Estimates, from a fitted model

For each compound: ML-estimated formation enthalpy [eV atom⁻¹]; ML-estimated Debye temperature [K]; ML-estimated volume per atom [Å^3]
Na2MoBr6 -1.19, 140, 29.4
As₀.₉₇P₀.₀₃O₁.₀₁ -1.10, 230, 17.35
SeI₂O₆ -0.49, 210, 16.16
P2MoO6 -2.21, 390, 13.06
Cs₂₄TiGe₃O₂₀ -1.75, 150, 26.9
NdZn13 -0.21, 360, 15.95
B₂Sn₄SO₁₀ -1.99, 370, 13.63
Bi₀.₅₅Sb₀.₄₅ -0.03, 150, 33.4
TmO -3.13, 350, 13.49
ZrGaRh₂ -0.97, 350, 15.38
YRu [Cmcm] -0.35, 280, 19.84
RbSbS [Cmcm] -0.80, 150, 34.5
Fe2O6 -0.80, 260, 14.00
ZrTl3F7 -2.79, 170, 18.67
GaSbO₃ -1.83, 310, 14.70
Cs₂Mg₇ -0.01, 210, 35.0